{"compound": "MgZn3O4", "space_group": "Pmn21", "system": "F on O's site", "method": "ML-HSE06", "remark": "further charges may be stable", "charge-state transition level (+/0) referenced to the VBM [eV]": 3.2}